Output of a DFT surrogate (not first-principles results)

ML-r²SCAN+U gives the (111) surface of Al2V3CdF15 [P-1] (from the bulk band edges) an electron affinity (EA) of 4.4 eV.

ML-r²SCAN+rVV10 gives the GdTeCl (101) surface [P4/nmm] (from the bulk band edges) an electron affinity (EA) of 4.7 eV.

ML-HSE gives the (010) surface of GdSbO4 [P2/c] (from the bulk band edges) an electron affinity (EA) of 4.0 eV.

ML-r²SCAN predicts that the ordered Ca7Cd0.5Zn0.5O8 (001) surface [Pmmm] (from the bulk band edges) has an electron affinity (EA) of 0.7 eV.

ML-HSE gives the SrZn2P2 (10-11) surface [P-3m1] (from the bulk band edges) an electron affinity (EA) of 2.5 eV.

ML-r²SCAN+rVV10 gives the (100) surface of CsCuPaTe3 [Cmcm] (from the bulk band edges) an electron affinity (EA) of 3.1 eV.

ML-HSE predicts that the SrGe(PO4)2 (100) surface [C2/c] (from the bulk band edges) has an electron affinity (EA) of 0.2 eV.

ML-r²SCAN+rVV10 predicts that the (10-14) surface of Ba2PI [R-3m] (from the bulk band edges) has an electron affinity (EA) of 1.9 eV.

ML-HSE gives the BeCO3 (001) surface [P4_122] (from the bulk band edges) an electron affinity (EA) of 1.5 eV.

ML-r²SCAN+rVV10 predicts that the (001) surface of TlAgSe [P4/nmm] (from the bulk band edges) has an electron affinity (EA) of 3.3 eV.

ML-HSE gives the ordered Zn0.75Cd0.25Te (100) surface [P-43m] (from the bulk band edges) an electron affinity (EA) of 3.4 eV.

ML-HSE predicts that the (011) surface of LaY2GaO6 [P21] (from the bulk band edges) has an electron affinity (EA) of 0.6 eV.

ML-r²SCAN predicts that the (110) surface of Au2InAlS4 [I-4] (from the bulk band edges) has an electron affinity (EA) of 5.1 eV.

ML-HSE gives the BaC4O4 (110) surface [I4/mcm] (from the bulk band edges) an electron affinity (EA) of 1.9 eV.

ML-HSE gives the ordered BaTe0.75Se0.25 (10-116) surface [R3m] (from the bulk band edges) an electron affinity (EA) of 2.2 eV.

ML-HSE gives the OsI4 (001) surface [Pbca] (from the bulk band edges) an electron affinity (EA) of 5.1 eV.